Estimated by a model fitted to DFT

face-centered cubic gold(111)/tetragonal Nb3B2(110) interface by ML-estimated r2SCAN+rVV10 → work of separation 4 J/m²
tetragonal niobium phosphide (101)/tetragonal silver aluminum sulfide (101) interface by ML-estimated r2SCAN+rVV10 (remark: this method failed a lab check: work of separation) → work of separation 1.8 J/m²
Fm-3m InTe(100) on I4/m Ba2CaWO6(110) by ML-estimated r2SCAN+rVV10 (remark: this method failed a lab check: work of separation) → work of separation 1 J/m²
Cmcm YSi(001) on P21/c Pb2O3(100) by ML-estimated r2SCAN+rVV10 (remark: this method failed a lab check: work of separation) → work of separation 1.9 J/m²
indium(101) on top of monazite-structured lanthanum phosphate (001) by ML-estimated r2SCAN+rVV10 (remark: this method failed a lab check: a work of adhesion's change between two substrates) → work of separation 0.5 J/m²
B1 thorium monoselenide (100)/cubic indium phosphide (100) interface by ML-estimated r2SCAN+rVV10 (remark: this method failed a lab check: work of separation) → work of separation 1.4 J/m²
orthorhombic FeAl6(001)/CaCu5-type YCo5(10-10) interface by ML-estimated r2SCAN+rVV10 → work of separation 4.4 J/m²
face-centered cubic palladium(100)/cubic perovskite potassium magnesium hydride (110) interface by ML-estimated r2SCAN+rVV10 (remark: this method failed a lab check: work of separation) → work of separation 2.3 J/m²